Properties predicted by machine learning for real and hypothetical materials:

Calculations on triclinic Ca<sub>4</sub>O<sub>19</sub>P<sub>6</sub> (P-1, triclinic) with ML-HSE06, on the structure from r²SCANh yield a HSE06 electronic dielectric constant of 2.57.
With ML-hybrid DFT (HSE06), we obtain for Mg2In2SeS4 (P-3m1) an ε<sub>∞</sub> of 5.34.
With ML-hybrid DFT (HSE06), we obtain for triclinic Ba<sub>3</sub>Ge<sub>2</sub>O<sub>9</sub>Si (P1, triclinic) an ε<sub>∞</sub> of 2.89.
Calculations on Cu2GeO3 (P63/m) with ML-DFT (r2SCAN) yield an ε<sub>∞</sub> of 4.84.
With ML-DFT (r2SCAN), we obtain for Na4Dy3BiS8 (C2/m) an ε<sub>∞</sub> of 5.41.
Calculations on monoclinic AgLaSe<sub>2</sub> (P2<sub>1</sub>/c, monoclinic) with ML-DFT (r2SCAN) yield an ε<sub>∞</sub> of 8.7.
With ML-hybrid DFT (HSE06), we obtain for orthorhombic HoRbSe<sub>2</sub> (Pnna, orthorhombic) an ε<sub>∞</sub> of 4.85.
With ML-r²SCANh, we obtain for orthorhombic O<sub>4</sub>PrSiTeY (Pbcm, orthorhombic) an ε<sub>∞</sub> of 5.07.
Calculations on Zn2Fe2STe3 (P-4m2) with ML-hybrid DFT (HSE06) yield an ε<sub>∞</sub> of 7.56.
With ML-hybrid DFT (HSE06), we obtain for KCeSiS4 (P21) an ε<sub>∞</sub> of 4.09.
With ML-hybrid DFT (HSE06), we obtain for orthorhombic As<sub>3</sub>O<sub>50</sub>Si<sub>10</sub>V<sub>9</sub> (P2<sub>1</sub>2<sub>1</sub>2<sub>1</sub>, orthorhombic) an ε<sub>∞</sub> of 2.99.
With ML-r²SCAN and HSE06, we obtain for tetragonal Cu<sub>2</sub>O<sub>6</sub>SrY<sub>2</sub> (I4/mmm, tetragonal) an ε<sub>∞</sub> of 4.62.
Calculations on monoclinic CrO<sub>4</sub>Sb (C2/m, monoclinic) with ML-r²SCAN+U and HSE06 yield an ε<sub>∞</sub> of 4.13.
With ML-DFT (r2SCAN), we obtain for monoclinic MgO<sub>6</sub>Sr<sub>2</sub>U (P2<sub>1</sub>/c, monoclinic) an ε<sub>∞</sub> of 3.90.
Calculations on orthorhombic BiO<sub>5</sub>Sb (P2<sub>1</sub>2<sub>1</sub>2<sub>1</sub>, orthorhombic) with ML-r²SCAN and HSE06 yield an ε<sub>∞</sub> of 4.06.
With ML-DFT (r2SCAN), we obtain for rhombohedral Na<sub>3</sub>O<sub>6</sub>SbZn<sub>2</sub> (R3, rhombohedral) an ε<sub>∞</sub> of 3.30.
Calculations on orthorhombic HKNd<sub>2</sub>O<sub>3</sub> (Immm, orthorhombic) with ML-DFT (r2SCAN) yield an ε<sub>∞</sub> of 3.87.
Calculations on orthorhombic AgRaSeTe<sub>2</sub>Y (Cmcm, orthorhombic) with ML-hybrid DFT (HSE06) yield an ε<sub>∞</sub> of 7.15.
With ML-hybrid DFT (HSE06), we obtain for monoclinic Ho<sub>2</sub>O<sub>4</sub>Zn (C2/m, monoclinic) an ε<sub>∞</sub> of 3.62.
With ML-hybrid DFT (HSE06), we obtain for orthorhombic Be<sub>2</sub>H<sub>6</sub>Mg (Ibam, orthorhombic) an ε<sub>∞</sub> of 3.05.
Calculations on Cu2SO3 (P21/c) with ML-DFT (r2SCAN) yield an ε<sub>elec</sub> from r2SCAN of 4.78.
Calculations on monoclinic AgBaBr<sub>4</sub>Rb (P2<sub>1</sub>/m, monoclinic) with ML-hybrid DFT (HSE06) yield an ε<sub>∞</sub> of 3.17.
Calculations on tetragonal Mo<sub>2</sub>O<sub>7</sub>Sb<sub>2</sub> (I4<sub>1</sub>/a, tetragonal) with ML-r²SCAN+U and HSE06 yield an ε<sub>∞</sub> of 6.19.
Calculations on NiMoO4 (P2/c) with ML-DFT (r2SCAN) yield an ε<sub>∞</sub> of 6.29.
With ML-hybrid DFT (HSE06), we obtain for NASICON-type Hf<sub>2</sub>Na<sub>4</sub>O<sub>12</sub>Si<sub>3</sub> an ε<sub>∞</sub> of 2.75.
With ML-hybrid DFT (HSE06), we obtain for Na4BaTi2Si10B2O30 (P-1) an ε<sub>∞</sub> of 2.67.
Calculations on Mg14Cd2TeS15 (P42/n) with ML-DFT (r2SCAN) yield an ε<sub>elec</sub> from r2SCAN of 5.33.
With ML-r²SCAN+U and HSE06, we obtain for monoclinic FeO<sub>6</sub>SbSr<sub>2</sub> (C2/m, monoclinic) an ε<sub>∞</sub> of 4.23.
Calculations on orthorhombic Ba<sub>2</sub>Se<sub>4</sub>Si (Pnma, orthorhombic) with ML-r²SCAN and r²SCAN+rVV10 yield an ε<sub>∞</sub> of 5.39.
With ML-r²SCANh, we obtain for monoclinic Cu<sub>2</sub>Hg<sub>5</sub>Ni<sub>7</sub>S<sub>13</sub> (Cm, monoclinic) an ε<sub>∞</sub> of 11.8.
With ML-DFT (r2SCAN), we obtain for monoclinic MgO<sub>6</sub>Sr<sub>2</sub>W (P2<sub>1</sub>/c, monoclinic) an ε<sub>∞</sub> of 4.05.
Calculations on rhombohedral Au<sub>3</sub>CoS<sub>7</sub>Tl<sub>9</sub> (R-3c, rhombohedral) with ML-hybrid DFT (HSE06) yield an ε<sub>∞</sub> of 9.7.